Compound  Theory  Remark  ΔEf [eV/atom]
glassy La0.65Hf0.19Al0.12Si0.04O1.362N0.168  ML-r2SCAN+rVV10  a learned potential made the glass  -3.4
glassy 75.4TiO2·9.3La2O3·9.8BaO·5.5ZrO2  ML-r2SCAN+rVV10  a learned potential made the glass  -3.5
glassy 53TeO2·28ZnO·19SiO2  ML-r2SCAN+rVV10  a learned potential made the glass  -1.6
amorphous Hf76Y21Ni3 oxide  ML-r2SCAN+rVV10  a learned potential made the glass  -3.8